Estimated by a model fitted to DFT

[ML-estimated r2SCAN+rVV10] gallium arsenide (100) [F-43m]/bismuth oxychloride (001) [P4/nmm] interface: interfacial work of separation = 0.5 J/m^2